Estimated by a model fitted to DFT

At the ML-predicted r²SCAN+rVV10 level, the tetragonal Cu2ZnSiTe4 (110)/orthorhombic RbO (001) interface shows a separation work of 0.38 J/m2. At the ML-predicted r²SCAN+rVV10 level, Fm-3m LaTe(100) on I4/mcm Mo2B(101) shows a separation work of 2.34 J/m2. At the ML-predicted r²SCAN+rVV10 level, the α-Th (100)/B1 KI (100) interface (remark: this method failed a lab check: work of separation) shows a separation work of 0.39 J/m2. At the ML-predicted r²SCAN+rVV10 level, Fm-3m Ag(100) on P42/nmc ZrO2(100) (remark: this method failed a lab check: work of separation) shows a separation work of 0.85 J/m2.